Surrogate-model predictions

According to ML-r2SCAN+rVV10, PdCu₃(100) (Pm3̄m) grown on YPt₃(100) (Pm3̄m) has a work of separation (WoS) of 4.02 J m⁻². At the ML-r2SCAN+rVV10 level, I4/m Hf5Te4(110) on Pm-3m SrHg(100) shows a work of separation (WoS) of 1.02 J m⁻². At the ML-r2SCAN+rVV10 level, ErMg(100) (Pm3̄m) grown on Ru(101̄0) (P6₃/mmc) shows a work of separation (WoS) of 4.1 J m⁻². At the ML-r2SCAN+rVV10 level, Ga(100) (Cmce) grown on SiO₂(100) (P4₃2₁2) (remark: this method failed a lab check: work of separation) shows a work of separation (WoS) of 2.01 J m⁻². According to ML-r2SCAN+rVV10, SrZn₂P₂(0001) (P3̄m1) grown on MoO₃(100) (Pnma) has a work of separation (WoS) of 0.6 J m⁻². According to ML-r2SCAN+rVV10, Mo₃Si(100) (Pm3̄n) grown on Ca₂Sn(100) (Pnma) (remark: this method failed a lab check: work of separation) has a work of separation (WoS) of 2.09 J m⁻². At the ML-r2SCAN+rVV10 level, I4/mmm MoSi2(110) on Fd-3m LuIr2(111) shows a work of separation (WoS) of 4.57 J m⁻². According to ML-r2SCAN+rVV10, RbLuO₂(101̄4) (R3̄m) grown on AcCl₃(101̄0) (P6₃/m) has a work of separation (WoS) of 0.6 J m⁻². According to ML-r2SCAN+rVV10, Re(0001) (P6₃/mmc) grown on ThS₂(001) (Pnma) (remark: this method failed a lab check: work of separation) has a work of separation (WoS) of 2.39 J m⁻². At the ML-r2SCAN+rVV10 level, Re(0001) on BaO-ended BaSnO3(001) (cubic perovskite structure) (remark: this method failed a lab check: a work of adhesion's change between two substrates) shows an interfacial cleavage energy of 0.93 J m⁻². According to ML-r2SCAN+rVV10, P63/mmc Ti2AlN(0001) on P63/mmc Ru(10-10) has a work of separation (WoS) of 6.25 J m⁻². According to ML-r2SCAN+rVV10, FeCo(110) (Pm3̄m) grown on NaInSe₂(101̄1) (R3̄m) (remark: this method failed a lab check: work of separation) has a work of separation (WoS) of 1.69 J m⁻². At the ML-r2SCAN+rVV10 level, PdCoO₂(0001) (R3̄m) grown on TlCl(100) (Pm3̄m) (remark: this method failed a lab check: work of separation) shows a work of separation (WoS) of 1.15 J m⁻². At the ML-r2SCAN+rVV10 level, Rh(001) on MoB2(10−14) (rhombohedral MoB2 structure) (remark: this method has passed no lab check, and failed one on pairs that react) shows an interfacial cleavage energy of 4.49 J m⁻². According to ML-r2SCAN+rVV10, Er(0001) (P6₃/mmc) grown on HfO₂(111) (Fm3̄m) (remark: this method failed a lab check: work of separation) has a work of separation (WoS) of 2.28 J m⁻². According to ML-r2SCAN+rVV10, Im-3m Na(111) on P6222 NbGe2(0001) has a work of separation (WoS) of 1.13 J m⁻². At the ML-r2SCAN+rVV10 level, Fm-3m Ag(100) on Pn-3m SiC2N4(100) (remark: this method failed a lab check: work of separation) shows a work of separation (WoS) of 0.81 J m⁻². At the ML-r2SCAN+rVV10 level, Ta₂O₅(100) (C2/c) grown on BaSnF₆(011̄2) (R3̄) shows a work of separation (WoS) of 0.81 J m⁻². At the ML-r2SCAN+rVV10 level, Nb(110) (Im3̄m) grown on Zn₂V₂O₇(110) (C2/m) (remark: this method failed a lab check: work of separation) shows a work of separation (WoS) of 2.86 J m⁻². According to ML-r2SCAN+rVV10, I41/a BaWO4(101) on I41/a SrMoO4(001) has a work of separation (WoS) of 0.54 J m⁻². At the ML-r2SCAN+rVV10 level, HfB₁₂(100) (Fm3̄m) grown on LiBr(100) (Fm3̄m) (remark: this method failed a lab check: work of separation) shows a work of separation (WoS) of 0.64 J m⁻². At the ML-r2SCAN+rVV10 level, ZrS₃(001) (P2₁/m) grown on Ca₂SiO₄(010) (Pnma) shows a work of separation (WoS) of 0.36 J m⁻². According to ML-r2SCAN+rVV10, Cr(110) (Im3̄m) grown on InAs(110) (F4̄3m) (remark: this method failed a lab check: work of separation) has a work of separation (WoS) of 2.22 J m⁻². According to ML-r2SCAN+rVV10, CoPt(100) (P4/mmm) grown on Al(111) (Fm3̄m) has a work of separation (WoS) of 4.43 J m⁻².